Estimated by a model fitted to DFT

β-Ga2O3, Ni at an interstitial site with Zn at a site normally held by Ga as its nearest neighbour
functional: ML-HSE06
binding energy when E_F lies at mid-gap: 1.3 eV

wurtzite AlN, As_N-V_N complex
functional: surrogate HSE06
energy lowering upon pairing, As_N(0) + v_N(-1) → As_N–v_N(-1): 1.26 eV

periclase (MgO), Li_Mg-N_i complex
functional: estimated HSE06
stabilization energy of the pair in Li_Mg(-1) + N_i(+1) → Li_Mg–N_i(0): 1.19 eV

monoclinic ZrO2, B_Zr substitution paired with substitutional magnesium on the zirconium sublattice
functional: ML-predicted HSE06
charge-neutral pair binding energy: 1.28 eV

CuAu-I ordered InGaAs2, complex of one Ba atom in place of a host In atom and one Br atom in place of a host As atom at nearest-neighbour separation, an ordered alloy
functional: ML-HSE06
energy released by the reaction Ba_In(-1) + Br_As(+2) → Ba_In–Br_As(+1): 0.95 eV

β-Si3N4, C_N-Ta_Si complex
functional: estimated HSE06
complex binding energy for total charge 0: 1.06 eV

rutile TiO2, Zn on Ti's site next to a vacancy of Ti
functional: surrogate HSE06
fixed-charge binding energy for Zn_Ti(0) + v_Ti(0) → Zn_Ti–v_Ti(0): 0.69 eV

bixbyite In2O3 (space group Ia-3), nearest-neighbor pair of a cobalt interstitial and substitutional lanthanum on the indium sublattice
functional: estimated HSE06
binding energy (attraction positive) for La_In(0) + Co_i(+2) → La_In–Co_i(+2): 0.13 eV

monoclinic HfO2, single Re atom replacing Hf in the first coordination shell of a vacant O site
functional: ML-estimated HSE06
energy gain upon Re_Hf(0) + v_O(0) → Re_Hf–v_O(0): 0.93 eV

θ-Al2O3, Y at a site normally held by Al directly beside Be at a site normally held by Al
functional: surrogate HSE06
binding energy for all-neutral constituents: 0.4 eV

Hf0.5Zr0.5O2 in hafnia's polar orthorhombic form, with Hf and Zr in alternate (001) planes, nearest-neighbor pair of substitutional Li on the Zr sublattice and substitutional C on the Zr sublattice
functional: ML-estimated HSE06
binding energy for all-neutral constituents: 1.46 eV

hafnon, HfSiO4, nearest-neighbor pair of an extra, interstitial Mn atom and Ba at a Si site
functional: surrogate HSE06
defect-pair binding energy for Ba_Si(-1) + Mn_i(+2) → Ba_Si–Mn_i(+1): 2.73 eV